Surrogate-model predictions

Cmcm NiB (010)/Fm-3m Yb (100) by estimated r²SCAN+rVV10 -> ideal work of separation (W_sep) 2.6 J/m2
Fd-3m TiW (100) [bcc (100)]/P4/mmm PdHg (111) by estimated r²SCAN+rVV10 -> ideal work of separation (W_sep) 3.69 J/m2
P4_2/mnm IrO2 (110)/R-3 Y6WO12 (01-12) by estimated r²SCAN+rVV10 (remark: this method failed a lab check: work of separation) -> ideal work of separation (W_sep) 1.93 J/m2
Pm-3n Mo3Ga (110)/Im-3m Ir3Ge7 (110) by estimated r²SCAN+rVV10 -> ideal work of separation (W_sep) 4.12 J/m2
Pnma Cr3C2(100) on Pm-3m NiAl(110) by estimated r²SCAN+rVV10 -> ideal work of separation (W_sep) 3.72 J/m2
Pm-3m SrTl (100)/I4/mmm Hf3Te2 (001) by estimated r²SCAN+rVV10 -> ideal work of separation (W_sep) 1.01 J/m2
Fddd TiSi2 (001)/Pm-3m FeNi3 (111) by estimated r²SCAN+rVV10 -> ideal work of separation (W_sep) 4.47 J/m2
P6/mmm TiB2 (0001)/P-3c1 Mg4Ta2O9 (0001) by estimated r²SCAN+rVV10 (remark: this method failed a lab check: work of separation) -> ideal work of separation (W_sep) 2.68 J/m2
P6_3/mmc Ti3AlC2 (0001)/Fm-3m TiN (100) by estimated r²SCAN+rVV10 -> ideal work of separation (W_sep) 2.97 J/m2
Fm-3m BaF2 (110)/Pnma GdGaO3 (001) by estimated r²SCAN+rVV10 -> ideal work of separation (W_sep) 1.1 J/m2
Fm-3m Cs2PbCl6 (100)/Fm-3m RbCl (100) by estimated r²SCAN+rVV10 -> ideal work of separation (W_sep) 0.14 J/m2
Pm-3m TiIr3 (100)/R-3m LiPb (10-11) by estimated r²SCAN+rVV10 -> ideal work of separation (W_sep) 3.29 J/m2
Cmcm ScGe (001)/I4/mmm ZrH2 (101) by estimated r²SCAN+rVV10 -> ideal work of separation (W_sep) 1.75 J/m2
P4/mmm FePt (100)/P6_3/mcm Zr5Al3C (10-10) by estimated r²SCAN+rVV10 -> ideal work of separation (W_sep) 4.18 J/m2
P6/mmm VB2 (10-11)/P4/mbm Nb3B2 (111) by estimated r²SCAN+rVV10 -> ideal work of separation (W_sep) 4.23 J/m2
Fd-3m ScNi2(110) on Fm-3m CoSi2(110) by estimated r²SCAN+rVV10 -> ideal work of separation (W_sep) 4.09 J/m2
P6_3/mmc Re (10-10)/P4mm BaTiO3 (210) by estimated r²SCAN+rVV10 (remark: this method failed a lab check: work of separation) -> ideal work of separation (W_sep) 2.2 J/m2
P-31m Ta2N (11-2-1)/Fm-3m SrO (100) by estimated r²SCAN+rVV10 (remark: this method failed a lab check: work of separation) -> ideal work of separation (W_sep) 0.97 J/m2
Fm-3m Co(100) on Pm-3m ThRh3(100) by estimated r²SCAN+rVV10 -> ideal work of separation (W_sep) 4.77 J/m2
Pnma Cr3C2(101) on Pm-3m VTc(100) by estimated r²SCAN+rVV10 -> ideal work of separation (W_sep) 5.33 J/m2
Pm-3m CoAl (100)/P4/mmm FeNi (001) by estimated r²SCAN+rVV10 -> ideal work of separation (W_sep) 5.5 J/m2
Fm-3m Ni (111)/Cmcm HfSi2 (010) by estimated r²SCAN+rVV10 -> ideal work of separation (W_sep) 4.76 J/m2
P6/mmm HfB2(10-11) on Fm-3m ScSe(100) by estimated r²SCAN+rVV10 -> ideal work of separation (W_sep) 1.64 J/m2
I4_1/amd WB (001)/Pnma Pt2Ge3 (100) by estimated r²SCAN+rVV10 -> ideal work of separation (W_sep) 2.92 J/m2